Learned estimates of DFT results for real and hypothetical materials (not calculations):

Q: What does ML-r2SCAN with HSE06 band edges give for Zr on Y's site in Y3Au3Sb4 (space group I-43d) (in the growth that favours it most) (remark: further charges may be stable)?
A: The defect formation energy at mid-gap is 0.56 eV.

Q: What does ML-r2SCAN with HSE06 band edges give for Ni on Cu's site in Cu3VS4 (space group P-43m) (in the growth that favours it most) (remark: further charges may be stable)?
A: The defect formation energy at mid-gap is 0.44 eV.